# Machine-learning estimates for real and hypothetical materials (not first-principles results)

Task: estimate the ML-DFT-HSE06 result for rhombohedral Mg1 O6 Sr3 Tc1 in R-3c.
Answer: estimated band gap E$_{g}$ 3.49 eV